Formula & Space group & Functional & Stiffness coefficient c$_{44}$ [GPa] \\
\hline
ScZn$_{2}$Al$_{2}$ & No. 139 & ML-r2SCAN meta-GGA & 65.5 \\
Y6IrSn2 & P-62m & ML-r2SCAN meta-GGA & 43.8 \\
Tl$_{3}$TaS$_{4}$ & No. 215 & ML-r2SCAN+rVV10 & 3.0 \\
CoY2SnO6 & R3 & ML-r2SCAN+U & 57.4 \\
AgTa4Te8 & R-3m & ML-r2SCAN meta-GGA & 16.1 \\
CuCd$_{2}$BS$_{4}$ & No. 82 & ML-r2SCAN meta-GGA & 42.6 \\
Sr$_{2}$ThS$_{6}$ & No. 137 & ML-r2SCAN+rVV10 & 18.5 \\
wolframite-type ZnMoO$_{4}$ & - & ML-r2SCAN+U & 41.5 \\
AuIr$_{4}$Er & F-43m & ML-r2SCAN meta-GGA & 105.8 \\
TaIrSi & No. 62 & ML-r2SCAN meta-GGA & 151.8 \\
SrB$_{12}$O$_{19}$ & No. 186 & ML-r2SCAN meta-GGA & 55.2 \\
Sr$_{2}$Co$_{4}$AuGa$_{3}$ & No. 115 & ML-r2SCAN meta-GGA & 39.6 \\
Hf$_{2}$WC$_{3}$ & No. 12 & ML-r2SCAN meta-GGA & 223.3 \\
Bi$_{6}$Cr$_{2}$O$_{15}$ & No. 37 & ML-r2SCAN meta-GGA & 21.5 \\
Pt$_{2}$GaAl$_{4}$ & No. 166 & ML-r2SCAN meta-GGA & 44.0 \\
Ca6BiAl(BO3)6 & R-3 & ML-r2SCAN meta-GGA & 52.1 \\
CaLaSi$_{2}$P$_{2}$Pd$_{4}$ & No. 107 & ML-r2SCAN meta-GGA & 63.3 \\
BaLaAgSe3 & Cmcm & ML-r2SCAN+rVV10 & 7.8 \\
La2Mn5B4 & P2/m & ML-r2SCAN meta-GGA & 76.6 \\
Ba2CaSb2 & P-3m1 & ML-r2SCAN+rVV10 & 16.4 \\
RbTlV$_{2}$Sn$_{2}$Cl$_{12}$ & No. 19 & ML-r2SCAN+U & 8.0 \\
Ta$_{2}$Ni$_{2}$Zn$_{3}$ & No. 166 & ML-r2SCAN meta-GGA & 39.4 \\
Zr$_{4}$RhAg$_{2}$Ga & No. 166 & ML-r2SCAN meta-GGA & 25.9 \\
Ti5Zr3N8 & R-3m & ML-r2SCAN meta-GGA & 191.4 \\
CuScSiS$_{4}$ & No. 82 & ML-r2SCAN+rVV10 & 22.0 \\
LiTe5O8 & F-43m & ML-r2SCAN meta-GGA & 18.0 \\
PtSeO$_{5}$ & No. 2 & ML-r2SCAN+rVV10 & 45.1 \\
Y2AlRu3 & P63/mmc & ML-r2SCAN meta-GGA & 35.6 \\
Zn$_{2}$OF$_{2}$ & No. 72 & ML-r2SCAN meta-GGA & 23.3 \\
Y$_{2}$Ga$_{2}$ScSi & No. 38 & ML-r2SCAN meta-GGA & 51.5 \\
VMn$_{4}$P$_{2}$ & No. 136 & ML-r2SCAN meta-GGA & 87.4 \\
Ca3Ir & Cmcm & ML-r2SCAN+rVV10 & 18.6 \\